Surrogate-model predictions

When the Co_i–O_i pair in baddeleyite-type hafnium(IV) oxide is calculated with ML-HSE06, the pairing energy ((Co_i–O_i)⁰ formed from Co_i⁺² + O_i⁻², energy released on pairing) is 1.47 eV.

When C on Ga's site next to Ti on Ga's site in wurtzite GaN in P63mc is calculated with ML-estimated HSE06, the pairing energy ((C_Ga–Ti_Ga)⁺¹ formed from C_Ga⁺¹ + Ti_Ga⁰, energy released on pairing) is 0.43 eV.

We ran ML-estimated HSE06 on the Li_Sc–Zn_Sc pair in cubic scandium sesquioxide in Ia-3 and found that its pairing energy (neutral pair from neutral constituents, energy released on pairing) is 1.05 eV.

When the F_O–K_i pair in bixbyite diindium trioxide in Ia-3 is calculated with estimated HSE06, the pairing energy (EF at the CBM, energy released on pairing) is -0.3 eV.

We ran estimated HSE06 on the Al_Si–Cl_i pair in diamond cubic elemental silicon and found that its pairing energy (EF at the CBM, energy released on pairing) is 0.93 eV.

We ran surrogate HSE06 on Mg on Hf's site next to Si on Zr's site in HfZrO4 in Pc (an ordered alloy) and found that its pairing energy ((Mg_Hf–Si_Zr)⁰ formed from Mg_Hf⁰ + Si_Zr⁰, energy released on pairing) is 1.3 eV.

We ran ML-estimated HSE06 on Ge on In's site next to Si on In's site in zinc-blende InP in F-43m and found that its pairing energy ((Ge_In–Si_In)⁺² formed from Ge_In⁺¹ + Si_In⁺¹, energy released on pairing) is -0.34 eV.

When the Al_Si–Se_C pair in 4H-carborundum is calculated with estimated HSE06, the pairing energy (neutral pair from neutral constituents, energy released on pairing) is 3.33 eV.